* Au(100) (Fm3̄m) on CdSnP₂(100) (I4̄2d): ML-r2SCAN+rVV10 with HSE06 band edges (remark: this method failed a lab check) electron barrier 0.51 eV
* Ru(0001) (P6₃/mmc)/MgF₂(100) (P4₂/mnm) stack: ML-r2SCAN+rVV10 (remark: this method failed a lab check) work of separation 0.55 J/m²
* monoclinic BaSe₂ (1 0 1̄) surface in C2/c, monoclinic, from the bulk band edges: ML-HSE06 ionization potential 5.15 eV
* tetragonal CsNaSb in I4/mmm, tetragonal, point defect Hᵢ, growth conditions giving the lowest defect formation energy: ML-r2SCAN+rVV10 with HSE06 band edges (remark: further charges may be stable) formation energy with Fermi level in mid gap 0.98 eV
* orthorhombic BaGeO₃ in Fdd2, orthorhombic, Ba vacancy diffusion, ion charge: 2, path: the easiest: ML-HSE06 on a learned potential's paths migration barrier 1.09 eV
* monoclinic Zn₃SN₄ in Cm, monoclinic, point defect V(S)×, S-rich growth conditions: ML-r2SCAN formation energy 4.61 eV
* TiRh3 on CdSe(0001): ML-r2SCAN interface energy 0.60 J/m²
* triclinic Pb₁₆Zr₁₅MoO₄₈ (1 1̄ 0) surface in P1, triclinic, from the bulk band edges: ML-HSE06 ionization potential 4.16 eV
* tetragonal Pb in I4₁/amd, tetragonal, dilute solid solution of zirconium: ML-r2SCAN heat of solution from its element 0.42 eV
* Rb2Ac3O6 in P63/m: ML-r2SCAN+U formation energy -2.87 eV per atom
* BaSnO₃(110) (Pm3̄m) with an AgScO₂(011̄2) (R3̄m) overlayer: ML-r2SCAN+rVV10 with HSE06 band edges valence offset (film less substrate) 1.53 eV
* β-Ga2O3/β-AlGaO3 on β-In0.25Ga1.75O3(−201): an ML model of a dielectric-dependent hybrid+SOC (remark: this method failed a lab check) electron barrier from the first layer into the second 0.81 eV
* NaZn2AlSe4 in I-42m, neutral Na vacancy, Na-rich: ML-r2SCAN formation energy 2.75 eV
* P-31m Ta2N(0001) on Fm-3m PbTe(111): ML-r2SCAN+rVV10 with HSE06 band edges (remark: this method failed a lab check) electron barrier -0.48 eV
* LaNi₃ in contact with ZnTe(001): ML-r2SCAN interface energy -0.89 J/m²
* orthorhombic Sr₂SbN₃ in Cmc2₁, orthorhombic: ML-HSE06 static dielectric constant 12.8